Approximate values from a learned model for possibly hypothetical materials (not simulated directly):

Compound & Symmetry & Method & Bulk modulus B0 [GPa] \\
\hline
Zn2As & Fm-3m & ML-r²SCAN & 71 \\
AgInPt₃ & Cmcm & ML-r²SCAN & 187 \\